# Values estimated by a neural network

Crystal; Symmetry; System; Theory; Migration barrier [eV]
GeSe₃Sn; C2/m; diffusion of interstitial Ge, ion charge: 2, path: the easiest; ML-HSE06 on a learned potential's paths; 0.55
BiO₆RhSr₃; R3̄c; migration of the O vacancy, ion charge: -2, path: the easiest; ML-HSE06 on a learned potential's paths; 0.93
CaIr₄Li₂O₂₀V₅; C2/c; diffusion of interstitial Li, ion charge: 1, path: the easiest; ML-r2SCAN+U on a learned potential's paths; 0.50
SbZn3; P-4m2; Zn migration by the vacancy mechanism, path: the easiest; ML-r2SCAN on a learned potential's paths; 0.37
Sn2Se3; P-3m1; Se migration by the vacancy mechanism, path: the easiest; ML-r2SCAN on a learned potential's paths; 1.00
C₃CrTi₄; P6₃/mmc; migration of the C vacancy, path: the easiest; ML-r2SCAN on a learned potential's paths; 3.21
PbS₅Se₂Zn₂; P2₁; migration of the Se vacancy, ion charge: -2, path: the easiest; ML-r2SCAN+rVV10 on a learned potential's paths; 1.13
Mg₃O₈V₂; P2₁/c; migration of the Mg vacancy, ion charge: 2, path: the easiest; ML-r2SCAN+U on a learned potential's paths; 1.22
B₂O₆RhY; P2₁/c; migration of the B vacancy, ion charge: 2, path: the easiest; ML-HSE06 on a learned potential's paths; 2.37
lithium oxide (Li₂O); Fm3̄m; diffusion of interstitial Li, ion charge: 1, path: the easiest; ML-r2SCAN on a learned potential's paths; 0.56
GaO₆Y₃; Cmc2₁; migration of the Y vacancy, ion charge: 3, path: the easiest; ML-r2SCAN on a learned potential's paths; 1.96
ordered CdTe₀.₈₇₅S₀.₁₂₅; F4̄3m; migration of the Cd vacancy, ion charge: 2, path: the easiest; ML-r2SCAN+rVV10 on a learned potential's paths; 0.84